Estimates, from a fitted model

# ML-estimated enthalpy of formation [eV atom⁻¹]; ML-estimated bulk modulus [GPa]; ML-estimated θ_D [kelvins]; ML-estimated thermal conductivity λ [W/(m K)]
K2SnBr4: -1.49, 12.5, 140, 0.53
Y4Se7Te: -1.74, 69, 250, 3.4
Li2ZrBr6: -1.73, 16.3, 170, 0.9
Cs2CuF4: -2.57, 27.1, 190, 1.1
Gd4NiAu: -0.45, 56, 180, 3.8
Zn2GeH2S5: -0.64, 38.7, 300, 2.4
ZrCo0.001O1.999: -3.82, 176, 590, 8
Li3AsSe2: -0.99, 27.9, 260, 1.4
NiHg2: -0.03, 85, 180, 46
HSbO3 (space group R3c): -1.44, 104, 530, 10
Sn4F17: -2.44, 38.6, 350, 5.6
Hf6C5 (space group C2/m, no. 12): -1.07, 223, 490, 36
MgH2CrO5: -1.79, 43.2, 440, 3.2
Pr2GeTe4 (space group R-3m, no. 166): -1.22, 44.2, 190, 0.72
BrCu3: -0.20, 56, 210, 22
CrTeI: -0.47, 19.5, 170, 2.3
Eu3ReO8: -2.94, 148, 360, 3.3
BaH2C: -0.39, 31.1, 250, 2.9
Ce4Co4Sn: -0.37, 61, 210, 1.4
Cl50N2 (space group P-4n2, no. 118): -0.01, 7.4, 140, 1.2
BeO4W: -2.51, 174, 510, 7.8
DyHg3 (space group P63/mmc, no. 194): -0.45, 70, 150, 21
Cs2Li2PdBr4Cl4: -1.47, 14.3, 140, 0.60
Li2OsO3: -1.70, 108, 440, 5.1
MgH14SeO11: -1.18, 23.5, 370, 1.3
Ba3As4O13: -2.21, 57, 320, 2.3
AlSe (space group Pnnm): -0.96, 29.1, 240, 12
CuNd2HfO6: -3.19, 149, 380, 2.5
FeAg3: 0.17, 105, 230, 48
MnP0.02As0.98: -0.30, 34.7, 290, 8
AuCO2: -0.70, 20.1, 170, 3.3
Zn1.02Rh0.98: -0.45, 180, 380, 110